Properties predicted by machine learning for possibly hypothetical materials (not calculations).

According to ML-DFT (r2SCAN), La3CuAu (Cmcm, #63) has a B_0 of 46 GPa. At the ML model of a dielectric-dependent hybrid + spin-orbit coupling level, K0.5Na0.5Ta0.75Nb0.25O3/NaNbO3 on NaSbO3(001) (remark: this method failed a lab check) shows a ΔE_c (NaNbO3 relative to K0.5Na0.5Ta0.75Nb0.25O3) of -0.2 eV. According to ML-hybrid DFT (HSE06), NiV2O6 (P-1) has an E_f of -2.2 eV atom⁻¹. According to ML-DFT (r2SCAN), SrCoGa11 (C2/m, #12) has a predicted band gap of 0.0 eV. According to ML-DFT (r2SCAN), La6Rh2Au (C2/m, #12) has a predicted band gap of 0.0 eV. At the ML-DFT (r2SCAN) level, amorphous SiO2/HfO2 with an oxide layer of 75% Ge and 25% Eu (remark: a learned potential made the glass; this method failed a lab check; the HfO2 is largely crystalline) shows a ΔV_th of -0.18 V. According to ML-r2SCAN+rVV10, the cubic perovskite-structured KTaO3 (110)/Al (111) interface (remark: this method failed a lab check) has a work of separation (WoS) of 1.0 J/m2. At the ML-hybrid DFT (HSE06) level, Li2MgSiTe4 (P312, #149) shows a predicted band gap of 1.9 eV. According to ML-DFT (r2SCAN), a crystalline Ti3AlC4 electrode on a-HfSiO4 (remark: a learned potential made the glass; this method failed a lab check) has a metal gate effective work function of 3.9 eV. According to ML-DFT (r2SCAN), a neutral Te vacancy in MnPdTe4 (P2/m) (Te-rich) has a formation enthalpy of 1.1 eV. At the ML-DFT (r2SCAN) level, Al4SnSb2Te (P-42m, #111) shows a CBM effective mass of 0.3 m0. At the ML model of the study of a defect (r2SCAN, against HSE06's band edges) level, Mg_{Cu} in LiCuBeSnS4 (I-4, #82) (remark: further charges may be stable) shows a defect formation energy E_f (E_F at midgap, most favorable chemical potentials) of 0.6 eV. At the ML-r2SCAN+rVV10 level, the B-ended aluminium diboride-structured VB2 (0001)/Co (0001) interface (remark: this method failed a lab check) shows a work of separation (WoS) of 4.5 J/m2. According to ML-DFT (r2SCAN), Zr4AgZn (P21/m, #11) has an intraband plasma frequency of 2.5 eV. According to ML-DFT (r2SCAN), Y8Ti6CuPd6Au5 (P-3m1) has a B_0 of 103 GPa. At the ML-r2SCAN+rVV10 level, amorphous Ge40La31Sn29 oxide (remark: a learned potential made the glass) shows a mass per unit volume of 5.7 g/cm^3. According to ML-DFT (r2SCAN), BaCaLaBiO6 (P42/nnm) has a CBM effective mass of 0.7 m0. According to ML-DFT (r2SCAN), the (1 0 0) surface plane of AlVHf2O8 (Imm2, #44) has a surface energy of 1.0 J/m2. According to ML-r2SCAN and HSE06, Y3RuO7 (C2221) has a total (electronic + ionic) dielectric constant of 25. At the ML-hybrid DFT (HSE06) level, Sb2SiS5 (P21/c, #14) shows a high-frequency relative permittivity of 6.5. According to ML-r2SCAN+rVV10, the fluorite-structured CeO2 (111)/Nb (110) interface (remark: this method failed a lab check) has a work of separation (WoS) of 2.7 J/m2. According to ML-r2SCAN+rVV10, the (0 1 0) surface plane of BiIn3Te6 (P21/c, #14) has an ionisation energy of 5.3 eV. According to ML-r2SCAN+rVV10 on a learned potential's paths, K migration by the vacancy mechanism in KErS2 (P63/mmc) (charge: 1, path: the easiest) has a migration energy of 0.7 eV. According to ML-GW (G₀W₀@r2SCAN), La8PdNb6WO32 (P1, #1) has a predicted band gap of 2.7 eV.